formula	space group	method	ΔH_f [eV per atom]
Na2LiAl2(PO4)3	I41/acd	ML-r2SCAN meta-GGA	-2.7
orthorhombic NdSn₉Au₁₇	#44	ML-r2SCAN meta-GGA	-0.2
hexagonal AlTi₄N₃	#194	ML-r2SCAN+rVV10	-1.7
trigonal Am₇Sc₇As₈O₆	#164	ML-r2SCAN meta-GGA	-2.2
HoAlFe2Cl12	P3112	ML-r2SCAN+rVV10	-1.6
orthorhombic YScSb₂Se₈	#51	ML-r2SCAN+rVV10	-1.0
orthorhombic Y₄InSnN	#63	ML-r2SCAN meta-GGA	-1.1
orthorhombic Cu₂BeOs₂O₄	#31	ML-r2SCAN+rVV10	-1.1
tetragonal CrCo₁₅Sn₄	#123	ML-r2SCAN meta-GGA	0.1
Cs2NpTa3O12	R-3m	ML-r2SCAN meta-GGA	-2.9
MgZn2Te2S	Cmc21	ML-r2SCAN+rVV10	-0.9
monoclinic Cu₂Rh₃In₉	#15	ML-r2SCAN meta-GGA	-0.3
Nb6Si2O11	R-3m	ML-r2SCAN meta-GGA	-2.6
triclinic Bi₆WO₁₂	#2	ML-r2SCAN meta-GGA	-1.5
Ti5Ga2As	Amm2	ML-r2SCAN meta-GGA	-0.7
orthorhombic TiFeSr₃	#57	ML-r2SCAN meta-GGA	0.2
orthorhombic BaSc₂Te₂Se₂	#63	ML-r2SCAN meta-GGA	-1.9
monoclinic CaTiCo₁₄Sb₁₄O₃₇	#4	ML-r2SCAN+U	-1.5
PdPt5Ga2	Pbam	ML-r2SCAN meta-GGA	-0.5
Y5Ir4Cu	P4/mmm	ML-r2SCAN meta-GGA	-0.7
triclinic Tb₃Lu₂Ag₃₀Au₃₀	#1	ML-r2SCAN meta-GGA	-0.2
orthorhombic CaAlGa₃Cu₁₂Sn₂	#31	ML-r2SCAN meta-GGA	-0.1
tetragonal Y₅AlSi₂	#140	ML-r2SCAN meta-GGA	-0.6
rhombohedral ordered PbTe₀.₇₅S₀.₂₅	#166	ML-r2SCAN+rVV10	-0.5
trigonal LiCaSc₈Al₈O₃N₃	#156	ML-DFT (PBEsol)	-1.5
Ba2CuInS4	Pna21	ML-r2SCAN+rVV10	-1.5
monoclinic Pt₃CrTe₈	#12	ML-r2SCAN+rVV10	-0.4
monoclinic BiSc₂O₅	#7	ML-r2SCAN+rVV10	-2.8
trigonal AlZrTe₃Cl	#164	ML-r2SCAN meta-GGA	-1.1
monoclinic Sc₂IrSi₂	#12	ML-r2SCAN meta-GGA	-1.1
rhombohedral ScAl₇O₁₂	#161	ML-r2SCAN meta-GGA	-3.4
monoclinic AsTi₂Se₆	#12	ML-r2SCAN+rVV10	-0.8